{"compound": "1L GaTe/Nb(100) interface", "method": "ML-r²SCAN+rVV10", "unrelaxed work of separation [J/m²]": 4.17}
{"compound": "Pb2TiO6", "space_group": "P42/mnm", "method": "ML-DFT (r2SCAN)", "shear modulus [GPa]": 69}